Rough figures, taken from calculations and perturbed at random.

Approximate r²SCAN puts the barrier to long-range migration in three dimensions for Ag migration by the interstitial mechanism in ZrO2 (P21/c, monoclinic, charge +2, unpaired electrons: 1) at about 2.63 eV.
Entry for silicon diffusing interstitially in garnet Al5O12Y3 (Ia-3d, doubly positive) (remark: 1 of the search's elastic bands or relaxations gave no result, which could hide a lower path; In r2SCAN a form with the displaced host atom further from the guest, or the host further rearranged, lies up to 0.4 eV below the lowest compact form): approximate HSE barrier to long-range migration in three dimensions = about 1.47 eV.
The barrier to long-range migration in three dimensions for germanium diffusing interstitially in diamond-cubic Si (Fd-3m, net charge 0), according to approximate r²SCAN, is 0.17 eV.
Density functional theory with approximate HSE puts the barrier to long-range migration in three dimensions for arsenic diffusing interstitially in corundum Al2O3 (R-3c, net charge +5) (remark: r2SCAN's barrier changed by +0.56 eV from the smaller supercell to the larger, so it may not be converged in the cell's size) at 4.09 eV.
This section concerns aluminum diffusing interstitially in α-quartz O2Si (P3221, triply positive), whose migration energy along [0 0 1] in approximate r²SCAN is about 0.12 eV.
Result for boron diffusing interstitially in zinc-blende TeZn (F-43m, singly negative), approximate r²SCAN level, barrier to long-range migration in three dimensions: about 0.82 eV.
The approximate HSE functional places the migration energy along [1 0 0] for platinum diffusing interstitially in ordered ferroelectric HfO4Zr (Pc, net charge 0) at about 0.8 eV.
The value we adopt for the approximate HSE migration energy along [0 1 0] of bromine diffusing interstitially in θ-Al2O3 (C2/m, singly negative) (remark: In r2SCAN a form with the displaced host atom further from the guest, or the host further rearranged, lies up to 0.5 eV below the lowest compact form) is 0.83 eV.
For Cr migration by the interstitial mechanism in YF3 (Pnma, orthorhombic, charge 0, unpaired electrons: 4), we find the approximate r²SCAN migration energy along [0 1 0] to be about 0.5 eV.
System: arsenic diffusing interstitially in rhombohedral LiO3Ta (R3c, triply positive); functional: approximate HSE; barrier to long-range migration in three dimensions: about 3.44 eV.
For diffusion of the Zr_Hf-V_Hf complex in polar orthorhombic HfO2 (Pca21, net charge -4) (remark: The r2SCAN search in 96 sites also met a path whose top is at only about 2.3 eV), the energy barrier for migration within the (0 1 0) plane expected from approximate r²SCAN is about 2.6 eV.
Estimated barrier to long-range migration in three dimensions for manganese diffusing interstitially in bixbyite In2O3 (Ia-3, triply positive, unpaired electrons: 4) (remark: r2SCAN's barrier changed by +0.40 eV from the smaller supercell to the larger, so it may not be converged in the cell's size) (approximate r²SCAN): 0.75 eV.
Here the migration energy along [0 0 1] for zinc diffusing interstitially in zircon-type HfO4Si (I41/amd, net charge 0) is given by approximate r²SCAN as about 0.67 eV.
